## Al₀.₅In₀.₅As/In₀.₇₅Al₀.₁₂₅Ga₀.₁₂₅As₀.₈₇₅P₀.₁₂₅ interface grown on InAs₀.₂₅P₀.₇₅(001)
ML-HSE06 + spin-orbit coupling results
remark: this method failed a lab check
hole barrier from In₀.₅Al₀.₅As into In₀.₇₅Al₀.₁₂₅Ga₀.₁₂₅As₀.₈₇₅P₀.₁₂₅: -0.15 eV

## Al0.0625Ga0.9375Sb/CdS0.375Se0.375Te0.25 on ZnTe(001)
ML-HSE06 + spin-orbit coupling results
remark: this method failed a lab check
hole barrier from Al₀.₀₆₂₅Ga₀.₉₃₇₅Sb into CdS₀.₃₇₅Se₀.₃₇₅Te₀.₂₅: 1.21 eV

## Ga₀.₈₇₅In₀.₁₂₅As/Al₀.₄₃₇₅Ga₀.₅₆₂₅As₀.₆₂₅P₀.₃₇₅ interface grown on AlAs₀.₅₅Sb₀.₄₅(110)
ML-HSE06 + spin-orbit coupling results
remark: this method failed a lab check
hole barrier from In₀.₁₂₅Ga₀.₈₇₅As into Al₀.₄₃₇₅Ga₀.₅₆₂₅As₀.₆₂₅P₀.₃₇₅: 0.29 eV

## AlAs/Si0.5625Ge0.4375 on In0.375Al0.625As(001)
ML-HSE06 + spin-orbit coupling results
remark: this method failed a lab check
hole barrier from AlAs into Si₀.₅₆₂₅Ge₀.₄₃₇₅: -0.77 eV

## MgTe₀.₈₇₅S₀.₁₂₅/CdTe interface grown on CdTe(001)
ML-HSE06 + spin-orbit coupling results
remark: this method failed a lab check
hole barrier from MgS₀.₁₂₅Te₀.₈₇₅ into CdTe: -0.61 eV

## InP/In0.5Al0.5As0.5625Sb0.4375 on InP(001)
ML-HSE06 + spin-orbit coupling results
remark: this method failed a lab check
hole barrier from InP into In₀.₅Al₀.₅As₀.₅₆₂₅Sb₀.₄₃₇₅: -0.75 eV

## Al₀.₁₈₇₅In₀.₈₁₂₅Sb/Al₀.₅In₀.₅Sb interface grown on InSb(001)
ML-HSE06 + spin-orbit coupling results
remark: this method failed a lab check
hole barrier from In₀.₈₁₂₅Al₀.₁₈₇₅Sb into In₀.₅Al₀.₅Sb: 0.05 eV

## Ge₀.₉₀₆₂₅Si₀.₀₉₃₇₅/Ga₀.₈₁₂₅In₀.₁₈₇₅P interface grown on GaP₀.₆₈₇₅Sb₀.₃₁₂₅(110)
ML-HSE06 + spin-orbit coupling results
remark: this method failed a lab check
hole barrier from Si₀.₀₉₃₇₅Ge₀.₉₀₆₂₅ into In₀.₁₈₇₅Ga₀.₈₁₂₅P: 0.91 eV